Rough figures, taken from calculations and perturbed at random

With approximate HSE06, we obtain for the Ge_Si–B_Si pair in diamond cubic Si a binding energy E_b (B_Si′ + Ge_Si× ⇌ (B_Si-Ge_Si)′, positive = bound) of -0.1 eV.

With approximate HSE06, we obtain for the V_O–Hf_In pair in cubic In₂O₃ a binding energy E_b (Hf_In• + V_O• + e⁻ ⇌ (Hf_In-V_O)•, positive = bound) of -0.45 eV.

Calculations on the Fᵢ–Cᵢ pair in 4H-CSi with approximate HSE06 yield a binding energy E_b (Cᵢ× + Fᵢ′ ⇌ (Cᵢ-Fᵢ)′, positive = bound) of 0.35 eV.

Calculations on Nb on Hf's site next to Si on Hf's site in monoclinic HfO2 [P21/c] with approximate HSE06 yield a binding energy E_b (E_F at midgap, positive = bound) of 0.18 eV.

With approximate HSE06, we obtain for the Nᵢ–O_N pair in hexagonal GaN a binding energy E_b (neutral defects, positive = bound) of 2.69 eV.

Calculations on the N_O–Mg_Al pair in rhombohedral perovskite AlLaO₃ with approximate HSE06 yield a binding energy E_b (E_F at the VBM, positive = bound) of 0.95 eV.

With approximate HSE06, we obtain for the Sc_Hf–C_O pair in HfO₄Zr [Pc, monoclinic] (modeled as an ordered alloy) a binding energy E_b (neutral defects, positive = bound) of 2.42 eV.

Calculations on the V_Zn–Al_Zn pair in zincblende SZn with approximate HSE06 yield a binding energy E_b (Al_Zn• + V_Zn′′ ⇌ (Al_Zn-V_Zn)′, positive = bound) of 0.99 eV.

With approximate HSE06, we obtain for the Si_B–C_N pair in c-BN a binding energy E_b (neutral defects, positive = bound) of 5.77 eV.

Calculations on the V_Ge–V_Ge pair in diamond-cubic Ge [Fd3̄m, cubic] with approximate HSE06 yield a binding energy E_b (V_Ge′′ + V_Ge′ ⇌ (V_Ge-V_Ge)′′′, positive = bound) of 1.84 eV.

With approximate HSE06, we obtain for Hf on Al's site next to Zn on Al's site in α-Al2O3 [R-3c] a binding energy E_b (neutral defects, positive = bound) of 6.86 eV.

Calculations on Al on Ge's site next to Ga on Ge's site in rutile GeO2 [P42/mnm] with approximate HSE06 (remark: the host may rearrange around Al_Ge–Ga_Ge(+1)) yield a binding energy E_b (Al_Ge× + Ga_Ge× + h⁺ ⇌ (Al_Ge-Ga_Ge)•, positive = bound) of 0.02 eV.

With approximate HSE06, we obtain for the Liᵢ–B_Si pair in α-quartz O₂Si (remark: the host may rearrange around B_Si–Li_i(-2); some electrons of B_Si–Li_i(-2) may be the host's own; B_Si–Li_i(-2) may not be converged; the host may rearrange around Li_i(-1)) a binding energy E_b (B_Si′ + Liᵢ′ ⇌ (B_Si-Liᵢ)′′, positive = bound) of -0.32 eV.

With approximate HSE06, we obtain for the N_O–Ge_La pair in A-type La₂O₃ a binding energy E_b (neutral defects, positive = bound) of 3.3 eV.

With approximate HSE06, we obtain for the Hᵢ–Fᵢ pair in monoclinic O₂Zr [P2₁/c, monoclinic] (remark: F_i–H_i can rearrange into a lower defect; F_i can rearrange into a lower defect) a binding energy E_b (E_F at midgap, positive = bound) of 0.7 eV.

Calculations on the As_C–Al_C pair in diamond (C) with approximate HSE06 yield a binding energy E_b (Al_C× + As_C• ⇌ (Al_C-As_C)•, positive = bound) of -0.18 eV.